1. magnesium aluminum selenide Mg2Al2Se5 (space group P-3m1), copper-for-magnesium substitution, in the growth that favours it most: ML-r2SCAN+rVV10 with HSE06 band edges (remark: further charges may be stable) ΔHf (EF = E_VBM + Eg/2) 0.54 eV
2. magnesium palladium uranium oxide MgPdUO6 (space group P312), vanadium-for-uranium substitution, in the growth that favours it most: ML-r2SCAN with HSE06 band edges (remark: further charges may be stable) ΔHf (EF = E_VBM + Eg/2) 2.25 eV
3. Ba2GeAs2 (space group P21/c), sulfur-for-arsenic substitution, in the growth that favours it most: ML-r2SCAN+rVV10 with HSE06 band edges (remark: further charges may be stable) ΔHf (EF = E_VBM + Eg/2) 1.15 eV
4. copper cadmium tin sulfide Cu2CdSn3S8 (space group P63mc), copper self-interstitial: an ML model of the study of a defect (r2SCAN+rVV10, against HSE06's band edges) (remark: further charges may be stable) mid-gap defect formation energy in the most favourable chemical-potential limit 0.20 eV
5. LiLa3Ge3S11 (space group P-1), lanthanum self-interstitial, in the growth that favours it most: ML-r2SCAN with HSE06 band edges (remark: further charges may be stable) ΔHf (EF = E_VBM + Eg/2) 2.88 eV
6. InSb (indium antimonide) (space group F-43m), carbon-for-antimony substitution, in the growth that favours it most: ML-r2SCAN+rVV10 with HSE06 band edges (remark: further charges may be stable) ΔHf (EF = E_VBM + Eg/2) 2.90 eV
7. C13H20Br2O5 (space group P1), silicon-for-carbon substitution, in the growth that favours it most: ML-r2SCAN with HSE06 band edges (remark: further charges may be stable) ΔHf (EF = E_VBM + Eg/2) 2.76 eV
8. Rb2Ag4S3 (space group C2/m), Cl on S's site, in the growth that favours it most: ML-r2SCAN with HSE06 band edges (remark: further charges may be stable) ΔHf (EF = E_VBM + Eg/2) 1.11 eV
9. La6MgGe2S14 (space group P3), magnesium on the lanthanum site, in the growth that favours it most: ML-r2SCAN+rVV10 with HSE06 band edges (remark: further charges may be stable) ΔHf (EF = E_VBM + Eg/2) 0.96 eV
10. ordered Hf0.5Zr0.5F4 (space group C2), hydrogen in an interstitial position, in the growth that favours it most: ML-r2SCAN with HSE06 band edges (remark: further charges may be stable) ΔHf (EF = E_VBM + Eg/2) 0.18 eV
11. BeSe (beryllium selenide) (space group F-43m), gallium-for-beryllium substitution, in the growth that favours it most: ML-r2SCAN with HSE06 band edges (remark: further charges may be stable) ΔHf (EF = E_VBM + Eg/2) 0.61 eV
12. Ag2BeSnSe4 (space group I-4), interstitial H: an ML model of the study of a defect (r2SCAN, against HSE06's band edges) (remark: further charges may be stable) mid-gap defect formation energy in the most favourable chemical-potential limit 1.39 eV